Task: estimate the ML-r²SCAN+rVV10 result for AuIn3Ir (space group P3m1).
Answer: modulus of rigidity (G) 39.7 GPa

Task: estimate the ML-r2SCAN result for the B6Mg4O12Se(211) surface (space group I-43m).
Answer: surface energy per unit area 1.30 J/m²

Q: What does ML-r²SCAN+rVV10 give for Si0.63Al0.25Ba0.12O0.82N0.62 glass (remark: a learned potential made the glass)?
A: The Young modulus is 123 GPa.

Q: What does ML-r²SCAN+rVV10 give for 1L Bi2Te3 on a Ta(100) electrode?
A: The work of adhesion W_adh for rigid separation is 4.27 J/m².

Q: What does ML-r²SCAN+rVV10 give for the BCoNd(101) surface (space group P4/nmm)?
A: The surface energy per unit area is 1.76 J/m².

Task: estimate the ML-r2SCAN result for Ca3O6Tl2 (space group I4_132).
Answer: electron band mass 0.36 m₀

Task: estimate the ML-r2SCAN result for Na4Li3InRh4O12 (space group C2/m).
Answer: predicted bandgap energy 0.00 eV

Q: What does ML-r²SCAN+rVV10 give for amorphous Y63Zr20Hf9Si8 oxide (remark: a learned potential made the glass)?
A: The Young modulus is 120 GPa.

Task: estimate the ML-r2SCAN result for a neutral tellurium vacancy defect in Sc3Te4 (space group Pnma) (Te-rich conditions).
Answer: E_form 3.58 eV

Task: estimate the ML-r²SCAN+rVV10 result for In5O12S8V5 (space group P6_3/m).
Answer: formation energy -1.72 eV/atom

Q: What does ML-PBEsol give for the ReW2Zr(0001) surface (space group R-3)?
A: The workfunction is 3.31 eV.

Task: estimate the ML-HSE06 result for CoCr3O14Sc2Zn (space group P2_1).
Answer: electronic part of the relative permittivity (εel) 4.07